At the ML-r2SCAN level, rhombohedral LiSmSe₂ in R-3m shows a CBM effective mass of 0.5 m0.

At the ML-HSE06 level, the BaCa<sub>2</sub>As<sub>2</sub>(10-10) surface in P-3m1, trigonal (from the bulk band edges) shows an ionization energy of 3.3 eV.

At the ML-r2SCAN+rVV10 level, the K<sub>6</sub>Pb<sub>5</sub>RbBr<sub>18</sub>(011) surface in P1, triclinic shows a surface formation energy of 0.2 J m-2.

According to ML-r2SCAN, the Pt<sub>5</sub>InSi(111) surface in P4/mmm, tetragonal has a surface formation energy of 1.7 J m-2.

At the ML-r2SCAN+rVV10 level, NaSb in P63mc (at 300 K) shows a phonon thermal conductivity of the isotopically pure crystal of 0.8 W/m·K.

According to ML-r2SCAN+D3, melt-quenched amorphous Ge<sub>37</sub>As<sub>17</sub>S<sub>46</sub> (at.%) (remark: a learned potential made the glass) has a predicted gap without tail states of 1.7 eV.

At the ML-r2SCAN+rVV10 level, face-centered cubic Al(110) on top of tetragonal CuInS<sub>2</sub>(101) (remark: this method failed a lab check) shows an interface separation energy of 1.2 J m-2.

According to ML-r2SCAN+rVV10, the Rb<sub>2</sub>Ra<sub>3</sub>Hf<sub>4</sub>O<sub>11</sub>F<sub>2</sub>(001) surface in I4/mmm, tetragonal has an ionization energy of 3.5 eV.